Surrogate-model predictions

| formula | functional | remark | result |
|---|---|---|---|
| HoTl(110) on top of CrO$_{2}$(110) | ML-r²SCAN+rVV10 | - | separation work 3.55 J/m² |
| P6222 NbGe2(0001) on Im-3m V(111) | ML-r²SCAN+rVV10 | - | separation work 4.24 J/m² |
| Cd(0001)/scheelite-structured LiYF$_{4}$(101) stack | ML-r²SCAN+rVV10 | this method failed a lab check: a work of adhesion's change between two substrates | ideal work of separation (W$_{sep}$) 0.29 J/m² |
| P63/mmc Zr(0001) on I-42d ZnGeAs2(100) | ML-r²SCAN+rVV10 | this method failed a lab check: work of separation | separation work 2.92 J/m² |